Machine-learning estimates, not calculations

Within surrogate r²SCAN+rVV10, Hf(0001)/Bi2O3(010) (remark: this method failed a lab check: a work of adhesion's change between two substrates) is found to have an interfacial work of separation of 2.8 J m⁻².
Ca(111)/ThO2(111) was studied in surrogate r²SCAN+rVV10 (remark: this method failed a lab check: a work of adhesion's change between two substrates), where its interfacial work of separation equals 1 J m⁻².
Within surrogate r²SCAN+rVV10, R-3m LaCuO2(01-12) on I4/mcm RbN3(100) is found to have an interfacial work of separation of 0.8 J m⁻².
R-3 ScCl3(0001) on a P-3m1 MgO2H2(0001) substrate was studied in surrogate r²SCAN+rVV10, where its interfacial work of separation equals 0.2 J m⁻².